Machine-learning estimates, not calculations

Compound & Method & Remark & Work per unit area to separate the interface into two free surfaces [J m-2] \\
\hline
Pd3Sn(110)/BeS(110) interface & surrogate r²SCAN+rVV10 & this method failed a lab check: work of separation & 1.3 \\
Nb3Au(110)/Li(110) interface & surrogate r²SCAN+rVV10 & - & 2.24 \\